Learned estimates of DFT results for possibly hypothetical materials

Task: estimate the ML-DFT-r2SCAN result for wurtz-stannite Ag2CdSnS4.
Answer: abs(dh) 0.67 pC/N